ML-r2SCAN with HSE06 band edges predicts that the ZrOs/c-BN(110) interface (remark: this method failed a lab check) has an electron barrier height of 2.91 eV.
ML-r²SCAN predicts that In4LaSr (space group No. 216) has a B0 of 48.4 GPa.
ML-r2SCAN+rVV10 predicts that amorphous Sb4Te50Se46 (at.%) (remark: a learned potential made the glass) has a Young modulus of 17.0 GPa.
ML-r2SCAN+U and HSE06 predicts that InScS3 (space group P63cm) has a static dielectric constant κ of 14.6.
ML-r²SCAN predicts that WPaLi2S6 (space group No. 2) has an electron band mass of 1.58 m_e.
ML-r²SCAN predicts that ZnHgSi2As3P (space group No. 1) has a hole effective mass of 0.38 m_e.
ML-r2SCAN+rVV10 with HSE06 band edges predicts that Li2PdO2(011) (Immm) covered by Sr(0001) (P63/mmc) (remark: this method failed a lab check) has an electron barrier height of 0.89 eV.
ML-r²SCAN gives a neutral S vacancy defect in PbS2 (lead(IV) sulfide) (space group No. 136) (S-rich chemical potentials) a formation enthalpy of 0.19 eV.
ML-r²SCAN gives amorphous SnO2–Nb2O5 (66.7 mol% SnO2, 33.3 mol% Nb2O5) (remark: a learned potential made the glass) a static dielectric constant ε0 of 17.4.
ML-r2SCAN with HSE06 band edges predicts that a Si vacancy defect in Zn2Si2AsP3 (space group No. 5) (remark: further charges may be stable) has a charge-state transition level (1+/0) referenced to the VBM of 0.65 eV.
ML-r²SCAN predicts that Pd5Ni2La4 (space group No. 10) has a B0 of 84 GPa.
ML-r²SCAN predicts that crystalline NbInC2 on amorphous ZrO2 (remark: a learned potential made the glass; this method failed a lab check) has an effective work function of the metal on the dielectric of 3.96 eV.
ML-r2SCAN+rVV10 gives a (130) slab of HgCeCsTe3 (space group No. 63) an E_vac − E_VBM of 3.96 eV.
ML-r2SCAN+U gives K3Li6Ti9Cr3O29 (space group P-1) a modulus of rigidity (G) of 45.3 GPa.
ML-r2SCAN+rVV10 gives Rb2O(100) (Fm-3m) covered by HoAs(100) (Fm-3m) (remark: this method failed a lab check) a work of separation (WoS) of 0.35 J m-2.
ML-r²SCAN gives amorphous SiO2–SrO (78 mol% SiO2, 22 mol% SrO) (remark: a learned potential made the glass) an energy of formation (E_form) of -3.01 eV per atom.
ML-HSE06 with spin–orbit coupling predicts that the In0.125Ga0.875P0.75Sb0.25/AlAs0.75P0.25 interface, strained to GaAs (001) (remark: this method failed a lab check) has a conduction band offset ΔEc (positive if lower in the first layer) of -0.35 eV.
ML-r²SCAN gives Pd3GaZn2Y6 (space group No. 6) a B0 of 75 GPa.
ML-r²SCAN gives V6Ag15SnSb5 (space group R-3m) an estimated band gap Eg of 0.00 eV.
ML-r2SCAN with HSE06's shift predicts that amorphous La0.8B0.13Si0.07O1.12N0.28 (remark: a learned potential made the glass; this method failed a lab check) has an estimated Tauc-plot optical bandgap of 3.53 eV.
ML-r2SCAN, quasi-harmonic to first order predicts that Co4HfBa (space group No. 216) has a mean linear thermal expansion coefficient at 300 K from r2SCAN of 17.2 ×10⁻⁶ K⁻¹.
ML-r²SCAN gives amorphous GeO0.71N0.86 (remark: a learned potential made the glass) a static dielectric constant ε0 of 10.0.
ML-HSE predicts that LaMoTaO6 (space group P4/m) has an estimated band gap Eg of 1.40 eV.
ML-r²SCAN predicts that FeZnTaSc3 (space group No. 5) has a B0 of 86 GPa.